Estimates for ideal, clean interfaces

surrogate r2SCAN+rVV10 run on Cmcm TiSi2(010) on P-4m2 CdZnTe2(112) [zincblende (110)] (remark: this method failed a lab check: work of separation) finished: work of interfacial separation = 1.2 J/m^2
surrogate r2SCAN+rVV10 run on cubic LiCl(100) with a cubic BP(100) overlayer finished: work of interfacial separation = 0.1 J/m^2
surrogate r2SCAN+rVV10 run on rhombohedral MoB2(10-14) with a cubic NdB6(111) overlayer finished: work of interfacial separation = 2.3 J/m^2
surrogate r2SCAN+rVV10 run on tetragonal InPS4(100) with a monoclinic CaAl4O7(100) overlayer finished: work of interfacial separation = 0.7 J/m^2
surrogate r2SCAN+rVV10 run on P-3m1 Ag2F(01-11) on Fm-3m ScB12(110) finished: work of interfacial separation = 2.6 J/m^2
surrogate r2SCAN+rVV10 run on hexagonal CdBr2(0001) with a hexagonal Pt2Ge(10-10) overlayer (remark: this method failed a lab check: work of separation) finished: work of interfacial separation = 0.3 J/m^2
surrogate r2SCAN+rVV10 run on tetragonal CaCrO4(100) with a hexagonal YbSi2(11-20) overlayer (remark: this method failed a lab check: work of separation) finished: work of interfacial separation = 1.2 J/m^2
surrogate r2SCAN+rVV10 run on Pb(001) on YF3(111) (β-YF3 structure) (remark: this method failed a lab check: a work of adhesion's change between two substrates) finished: work of separation (WoS) = 0.3 J/m^2
surrogate r2SCAN+rVV10 run on orthorhombic Ag2SO4(011) with a cubic Ag(110) overlayer (remark: this method failed a lab check: work of separation) finished: work of interfacial separation = 1.4 J/m^2
surrogate r2SCAN+rVV10 run on I-42m V3S(100) on Imma Zn2SnO4(100) [spinel (110)] (remark: this method failed a lab check: work of separation) finished: work of interfacial separation = 2.8 J/m^2
surrogate r2SCAN+rVV10 run on I4/mmm Tb2O2Te(103) on R-3m Bi2GeTe4(0001) finished: work of interfacial separation = 0.4 J/m^2
surrogate r2SCAN+rVV10 run on P63/mcm Zr5Si3(10-10) on Pm-3m ZrRu(100) finished: work of interfacial separation = 4.9 J/m^2
surrogate r2SCAN+rVV10 run on tetragonal Si3Ge(112) [diamond structure (110)] with a TiSi2(021) [Cmcm] overlayer (remark: this method failed a lab check: work of separation) finished: work of interfacial separation = 2.1 J/m^2
surrogate r2SCAN+rVV10 run on I-42d CuAlTe2(001) on F-43m CdS(110) finished: work of interfacial separation = 0.5 J/m^2
surrogate r2SCAN+rVV10 run on Pm-3m FeNi3(111) on R-3c Al2O3(0001) (remark: this method failed a lab check: work of separation) finished: work of interfacial separation = 1.3 J/m^2
surrogate r2SCAN+rVV10 run on C2/m Hf2Te(001) on I4/mcm Ir3Si(001) finished: work of interfacial separation = 2.9 J/m^2
surrogate r2SCAN+rVV10 run on cubic PbS(111) with a tetragonal TiAl3(101) overlayer (remark: this method failed a lab check: work of separation) finished: work of interfacial separation = 1.4 J/m^2
surrogate r2SCAN+rVV10 run on rhombohedral RbSmS2(10-14) with a cubic ZrB12(110) overlayer (remark: this method failed a lab check: work of separation) finished: work of interfacial separation = 1.3 J/m^2
surrogate r2SCAN+rVV10 run on cubic AlAs(110) with a monoclinic ZnSiO3(110) overlayer finished: work of interfacial separation = 1.1 J/m^2
surrogate r2SCAN+rVV10 run on Fd-3m MgCu2(111) on I4/mcm Mo5Si3(110) finished: work of interfacial separation = 3.5 J/m^2
surrogate r2SCAN+rVV10 run on tetragonal La2Pd2O5(110) with an orthorhombic LaCrO3(110) overlayer finished: work of interfacial separation = 1.9 J/m^2
surrogate r2SCAN+rVV10 run on Hf(0001) on W-ended W2B(001) (CuAl2 structure) (remark: this method has passed no lab check, and failed one on pairs that react) finished: work of separation (WoS) = 5.2 J/m^2
surrogate r2SCAN+rVV10 run on Pm-3m LaSn3(100) on Fd-3m ScNi2(100) finished: work of interfacial separation = 3.3 J/m^2
surrogate r2SCAN+rVV10 run on I41md TaP(103) on R-3m Sb2Te3(0001) (remark: this method failed a lab check: work of separation) finished: work of interfacial separation = 0.6 J/m^2
surrogate r2SCAN+rVV10 run on Im-3m Nb(100) on Cmcm HfGe2(010) finished: work of interfacial separation = 3.7 J/m^2
surrogate r2SCAN+rVV10 run on cubic GaSb(100) with a cubic Ir3Ge7(100) overlayer (remark: this method failed a lab check: work of separation) finished: work of interfacial separation = 1.7 J/m^2
surrogate r2SCAN+rVV10 run on cubic HfB12(111) with a TaN(10-10) [P-62m] overlayer finished: work of interfacial separation = 5.1 J/m^2
surrogate r2SCAN+rVV10 run on hexagonal Nb3Te4(10-10) with a cubic NdHg(110) overlayer finished: work of interfacial separation = 1.5 J/m^2
surrogate r2SCAN+rVV10 run on Cd(0001) on a rutile-type SiO2(100) substrate (remark: this method failed a lab check: a work of adhesion's change between two substrates) finished: work of separation (WoS) = 0.4 J/m^2
surrogate r2SCAN+rVV10 run on Fm-3m TaN(100) on P6/mmm VB2(10-12) finished: work of interfacial separation = 4.4 J/m^2
surrogate r2SCAN+rVV10 run on orthorhombic V3B4(001) with an orthorhombic HfGe2(010) overlayer finished: work of interfacial separation = 3.9 J/m^2
surrogate r2SCAN+rVV10 run on cubic ThTe(111) with a cubic Na(110) overlayer finished: work of interfacial separation = 0.6 J/m^2